Rough figures, taken from calculations and perturbed at random

Compound	Case	Functional	Remark	Result
monoclinic HfO2	Ba atom occupying a Hf site next to a N atom occupying an O site	approximate HSE06	-	-1/-3 ionization level above the VBM 3.45 eV
silicon	nearest-neighbour pair of the Bi-on-Si substitution and a vacancy left by a missing Si atom	approximate HSE06	the host may rearrange around v_Si(-2)	fixed-charge binding energy (q = -1) 2.53 eV
wurtzite AlN	Fe_int, q = +2	approximate r2SCAN	At the highest saddle the closed shell isn't the lowest electronic state; If the spin changes on the way, to 4 unpaired electrons, the barrier in r2SCAN could be as low as 1.30 eV; In HSE06 the form with 4 unpaired electrons is 0.10 eV lower, and its own barrier is 1.11 eV; If the spin changes on the way, to 2 unpaired electrons, the barrier in r2SCAN in the smaller cell could be as low as 1.97 eV	long-range migration barrier (within the (0 0 1) plane) 3.08 eV
α-Al2O3	complex of C at a site normally held by O and one Hf atom in place of a host Al atom at nearest-neighbour separation	approximate HSE06	-	equilibrium binding energy at mid-gap 1.05 eV
wurtzite GaN	As_N-F_i complex	approximate HSE06	As_N–F_i can rearrange into a lower defect; F_i can rearrange into a lower defect	association energy for As_N(0) + F_i(-1) → As_N–F_i(-1) -0.23 eV
4H-SiC	first-neighbour pair formed by the F_C substitutional defect and one C atom in place of a host Si atom	approximate HSE06	-	binding energy (positive if they attract) (C_Si(0) + F_C(+2) → C_Si–F_C(+2)) 2.38 eV